Neural-network predictions for real and hypothetical materials (not simulated directly).

With ML-r²SCAN+rVV10, we obtain for tetragonal Cr5B3(112) deposited on cubic PbTe(100) a minimum interfacial distance of 2.5 Å.